However they are worded, all statements below give machine-learned estimates of the named method's results, not calculations or measurements. Some random noise has been added.

The entry for P at a site normally held by Si and the C_i defect on neighbouring sites in SiGe, ordered as zinc blende (the real alloy is random) records the ML-HSE06 pair stabilization energy (energy saved by combining two neutral defects into a neutral complex) as 0.6 eV.
System: a monovacancy with one C substituted in its first shell in silicon with Pd at an interstitial site attached (remark: all defects neutral); functional: ML-HSE06; incremental interstitial binding energy: 4.18 eV.
ML-HSE06 predicts the neutral-pair binding energy (positive when the pair is more stable than its separate neutral parts) for Cl at an interstitial site and Ni at an interstitial site on neighbouring sites in Ge to be 0.6 eV.
For the Sr-on-Ge substitution immediately neighbouring S at a site normally held by Ge in germanium (remark: all defects neutral), we find the ML-HSE06 binding energy to be 2.76 eV.
In ML-HSE06, the neutral-pair binding energy (positive when the pair is more stable than its separate neutral parts) associated with Ag at a site normally held by Ge and a substitutional F atom side by side in Ge (Fd-3m) is 1.5 eV.
Estimated defect-pair binding energy for a pair of adjacent defects in SiGe (F-43m) comprising H at a site normally held by Si and Ta substituting for Ge (remark: all defects neutral) (ML-HSE06): about 2.60 eV.
We report the ML-HSE06 defect-pair binding energy for N substituting for Si with Be at a site normally held by Ge as its nearest neighbour in SiGe, ordered as zinc blende (the real alloy is random) (remark: all defects neutral) as 1.7 eV.
The pairwise binding energy for a single Fe atom replacing Ge and the C_i defect on neighbouring sites in germanium (remark: all defects neutral), according to ML-HSE06, is 2.4 eV.
The ML-HSE06 value of the stepwise interstitial binding energy for Si containing the Zr_i defect attached to a complex of one vacancy and one B on adjoining lattice sites (remark: all defects neutral) is about 4.1 eV.
In the ML-HSE06 description of the Co_Ge substitutional defect and the Bi-on-Ge substitution in adjacent positions in the Ge (Fd-3m) lattice, the pair stabilization energy (energy saved by combining two neutral defects into a neutral complex) is 1.3 eV.
Q: What is the ML-HSE06 complex binding energy (sum of the two neutral formation energies minus that of the neutral pair) for a complex of substitutional Nb on the Ge site and one N atom in an interstitial position at nearest-neighbour separation in SiGe (F-43m)? A: about 2.8 eV.
With exchange and correlation described by ML-HSE06, the neutral binding energy (referenced to the two isolated neutral defects, positive if pairing is favoured) for a pair of adjacent defects in Si comprising the Sn_Si substitutional defect and substitutional O is 0.9 eV.
For substitutional Ni on the Si site next to the Na_i defect in SiGe (F-43m), the complex binding energy (sum of the two neutral formation energies minus that of the neutral pair) at the ML-HSE06 level of theory is 1.63 eV.
The ML-HSE06 functional places the pair binding energy (neutral charge states, negative if unbound) for SiGe (F-43m) with substitutional Ru on the Si site sitting right next to one Ag atom in place of a host Si atom at about -0.07 eV.
